Estimates for ideal, clean interfaces

According to estimated r²SCAN+rVV10, a film of R-3m KNdS2(0001) on P63/mmc Li3P(0001) has a work of interfacial separation of 0.5 J m⁻². According to estimated r²SCAN+rVV10, a film of R-3m Bi(0001) on R-3m NaHoS2(0001) (remark: this method failed a lab check: work of separation) has a work of interfacial separation of 0.3 J m⁻².